Values estimated by a neural network (not calculations):

Q: What does ML-r2SCAN+rVV10 give for orthorhombic Tl$_4$Sb$_2$W$_2$S$_{11}$ [Pnma] (at T = 300 K)?
A: The median heat-carrier MFP is 10.2 nm.